Task: estimate the ML-r2SCAN+D3 result for melt-quenched amorphous germanium-silicon-arsenic-selenium (16 at.% Ge, 11 at.% Si, 57 at.% As and 16 at.% Se) (remark: a learned potential made the glass).
Answer: formation energy -0.03 eV/atom

Task: estimate the ML-HSE06 result for Al₂₆GaP₂₇ [F4̄3m].
Answer: electronic permittivity 7.22

Task: estimate the ML-r2SCAN+rVV10 with HSE06 band edges result for a P4₂/mnm Ti₂N(210) contact on I4̄2d SiO₂(101) (remark: this method failed a lab check).
Answer: electron barrier 2.46 eV

Q: What does ML-r2SCAN give for the dilute limit of Ge doping in body-centered cubic Nb?
A: The heat of solution from its element is -1.02 eV.

Q: What does ML-r2SCAN+rVV10 give for melt-quenched amorphous Si-Sr-W-O (cation ratio Si:Sr:W = 51:33:16) (remark: a learned potential made the glass)?
A: The density is 3.94 g/cm³.

Q: What does ML-r2SCAN give for amorphous Ti63Al24C13 (remark: a learned potential made the glass)?
A: The density is 4.13 g/cm³.

Task: estimate the ML-r2SCAN result for MnNbSi₂ [P2₁].
Answer: formation energy -0.48 eV per atom

Task: estimate the ML-r2SCAN+rVV10 result for C₁₃H₂₀O₂ [Cc].
Answer: formation energy -0.19 eV per atom

Task: estimate the ML-r2SCAN result for Tc₂VNb₂ [P4mm].
Answer: phonon-limited resistivity at 300 K 6.7 μΩ cm

Q: What does ML-r2SCAN give for CuLu₂TlS₄ [Cmcm]?
A: The electron effective mass is 0.66 electron masses.

Q: What does ML-r2SCAN give for a (001)-oriented surface of NiCo [I4₁/amd]?
A: The work function is 4.64 eV.

Task: estimate the ML-HSE06 result for Ba3Ca2Ta5N5O10 [Pnma].
Answer: electronic permittivity 5.22

Task: estimate the ML-r2SCAN+rVV10 result for Hg7CdScGa15O32 [R3m].
Answer: formation energy -1.74 eV per atom

Task: estimate the ML-r2SCAN+rVV10 result for P6₃mc InN(101̄0) on a P3̄c1 Mg₄Nb₂O₉(0001) substrate (remark: this method failed a lab check).
Answer: work of separation 1.34 J/m²

Q: What does ML-r2SCAN give for the a-SiO₂/a-HfO₂ interface with TmO_x interlayer (Tm dose 3.6×10¹⁴ cm⁻²) (remark: a learned potential made the glass; this method failed a lab check; the HfO2 is largely crystalline)?
A: The threshold shift is -0.244 V.

Q: What does ML-r2SCAN give for Sn₂Pd₉Fe [P4/mmm]?
A: The phonon-limited resistivity at 300 K is 30.4 μΩ cm.